Estimates, from a fitted model

# ML-estimated band gap [eV]; ML-estimated linear thermal expansion coefficient [10⁻⁶ K⁻¹]; ML-estimated incompressibility [GPa]
SbSe (P2_1/c): 0.89, 20.1, 32.2
InAg0.8Tl0.2Se2: 1.18, 12.7, 42.3
Si7SnO16: 6.48, 9.3, 54
TiCo0.73Ni0.27O3: 2.20, 9.7, 180
Dy6Ag2Sb2Se13: 1.50, 12.2, 61
SrCa2Sc2O6 (I4/mmm): 5.45, 10.7, 120
Na2ZnS2: 3.56, 23.7, 34.9
Mg0.2Co0.8Se: 0.88, 13.8, 60
Li1.97Cs0.03TiO3: 3.85, 17.3, 105
ScTlTeS: 0.94, 17.1, 42.6
CoZnEu4O8: 2.60, 9.4, 147
Ca3Fe2O5Br2: 2.03, 14.5, 73
K2TeS2: 1.86, 28.9, 19.1
CoAg2O2: 0.95, 13.3, 128
Rb3Nb2AsS11: 2.04, 27.9, 18.5
TaNaW2O7: 1.16, 8.0, 183
Mg2SiSSe3: 3.22, 12.2, 51
Sn3P3Ir2: 0.49, 7.5, 134
KEuSnS4: 1.51, 18.3, 27.1
Al2Se0.4S2.6: 3.72, 10.3, 50
ErGeSbTe4: 0.45, 15.6, 33.6
Cd0.6Hg0.4O (F-43m): 2.01, 8.4, 90
Cs7Pb6Pd2Cl27: 1.86, 34.4, 13.3
Sm2Te2.92S0.08: 0.81, 14.1, 56
SrCdSiSe4: 2.91, 12.9, 38.6
Al2Ru1.8Mn0.2O7: 1.08, 5.4, 215
Rb2Nd2Ti3O10: 3.39, 11.6, 108
AlP12: 1.48, 10.0, 31.7
CsZn10PSb6: 0.44, 21.0, 45.4
CuInSe1.66S0.34: 1.02, 9.0, 58
NaInS1.17Se0.83: 2.62, 18.5, 45.6
CsFe2Br5: 2.98, 27.2, 15.0